Approximate values from a learned model for known or invented materials.

- Al3C2N in P63mc, Al vacancy, in the growth that favours it most: ML-r2SCAN with HSE06 band edges (remark: further charges may be stable) E_form (EF at midgap) 2.8 eV
- BaCuGe(10-12) surface in P63/mmc: ML-DFT (r2SCAN) surface formation energy 0.6 J/m²
- BaHoAgTe3 in Cmcm, silver vacancy hopping, ion charge: 1, path: the easiest: ML-r2SCAN+rVV10 on a learned potential's paths migration energy 1.4 eV
- BaO-terminated BaSnO3(001) (cubic perovskite structure)–Sb(0001) interface: ML-r2SCAN+rVV10 (remark: this method failed a lab check) work of separation W_sep 0.3 J/m²
- 83HfO2·6.4Al2O3·10.6TiO2 glass: ML-r2SCAN+rVV10 (remark: a learned potential made the glass) energy of formation -3.6 eV per atom
- B-terminated MoB2(0001) (rhombohedral MoB2 structure)–Pd(001) interface: ML-r2SCAN+rVV10 (remark: this method failed a lab check) work of separation W_sep 4.1 J/m²
- Sr2SiMoO6(100) surface in I4/m, from the bulk band edges: ML-hybrid DFT (HSE06) IP 5.0 eV
- V2O3(SO4)2 in C2, vacant oxygen site, in the growth limit that most favours this defect: ML-r2SCAN with HSE06 band edges (remark: further charges may be stable) E_form (EF at midgap) -0.1 eV